Neural-network predictions for known or invented materials

[ML-r²SCAN and PBEsol+U] MgSc2S4 (C2/m): highest longitudinal-optic (LO) polar mode frequency = 412 cm-1
[ML-r²SCAN+U and HSE06] C8H18N3OP (No. 2): highest longitudinal-optic (LO) polar mode frequency = 3383 cm-1
[ML-r²SCAN] Ba2O6SSr (No. 225): highest longitudinal-optic (LO) polar mode frequency = 844 cm-1
[ML-r²SCAN] BaMgO2 (Cmcm): highest longitudinal-optic (LO) polar mode frequency = 671 cm-1
[ML-r²SCAN] Cl2Li5N (No. 166): highest longitudinal-optic (LO) polar mode frequency = 678 cm-1
[ML-PBEsol+U] pyrochlore Ca2O7Ru2: highest longitudinal-optic (LO) polar mode frequency = 713 cm-1
[ML-r²SCAN+rVV10 and r²SCAN] As4BeHf2Zn (No. 1): highest longitudinal-optic (LO) polar mode frequency = 487 cm-1
[ML-r²SCAN+rVV10 and r²SCAN] CsCuBr3 (P2/m): highest longitudinal-optic (LO) polar mode frequency = 245 cm-1
[ML-r²SCAN and r²SCAN+rVV10] ordered In0.25Al0.75P (No. 215): highest longitudinal-optic (LO) polar mode frequency = 476 cm-1
[ML-r²SCAN+rVV10 and r²SCAN] CdMg2Te3 (No. 9): highest longitudinal-optic (LO) polar mode frequency = 281 cm-1
[ML-r²SCAN] O6SrTaV (No. 143): highest longitudinal-optic (LO) polar mode frequency = 823 cm-1
[ML-r²SCAN] Mg2Hf3O8 (P4332): highest longitudinal-optic (LO) polar mode frequency = 728 cm-1
[ML-r²SCAN] BaCoO7V2 (No. 14): highest longitudinal-optic (LO) polar mode frequency = 968 cm-1
[ML-r²SCAN] Al2B2CaO7 (No. 167): highest longitudinal-optic (LO) polar mode frequency = 1485 cm-1
[ML-r²SCAN] Ba4F8P2Sn (No. 38): highest longitudinal-optic (LO) polar mode frequency = 515 cm-1
[ML-r²SCAN+rVV10 and r²SCAN] PtAs2S6 (C2): highest longitudinal-optic (LO) polar mode frequency = 419 cm-1